Estimates for ideal, clean interfaces

1. CaMg2Bi2(10-11) [P-3m1]/Ca2Si(100) [Pnma] junction: estimated r2SCAN+rVV10 ideal work of separation 0.94 J/m2
2. Y5Ge3(0001) [P6_3/mcm]/ZnTe(111)B [F-43m] junction: estimated r2SCAN+rVV10 (remark: this method failed a lab check: work of separation) ideal work of separation 1.62 J/m2
3. Cu(110) [Fm-3m]/SiO2(100) [P4_12_12] junction: estimated r2SCAN+rVV10 (remark: this method failed a lab check: work of separation) ideal work of separation 2.14 J/m2
4. Ba2ZnAs2(010) [Ibam]/NaCl(110) [Fm-3m] junction: estimated r2SCAN+rVV10 ideal work of separation 0.45 J/m2
5. TlSbTe2(0001) [R-3m]/Pb2OClF(111) [Cmme] junction: estimated r2SCAN+rVV10 ideal work of separation 0.29 J/m2
6. YGe(010) [Cmcm]/NiS(11-20) [R3m] junction: estimated r2SCAN+rVV10 ideal work of separation 2.24 J/m2
7. MoSe2(0001) [P6_3/mmc]/AlSb(111)A [F-43m] junction: estimated r2SCAN+rVV10 ideal work of separation 0.26 J/m2
8. MnF2(110) [P4_2/mnm]/SrCl2(110) [Fm-3m] junction: estimated r2SCAN+rVV10 ideal work of separation 0.58 J/m2